Estimates, from a fitted model

# ML-estimated nanoindentation hardness [GPa]; ML-estimated characteristic Debye temperature [kelvin]
Pt0.4Zr0.6B2 is 19.1, 586
Zr2NiS4 is 4.68, 343
Nb2.04Ge1.96 is 7.5, 424
Te2SN2 is 1.55, 189
SmEuAgS3 is 1.88, 245
CrAgFeCoNi is 2.12, 330
Zn11In2 is 1.93, 265
NiP2O6 is 7.2, 557
Mg2C is 8.2, 795
Ir0.3Re0.7 (P63/mmc) is 7.8, 431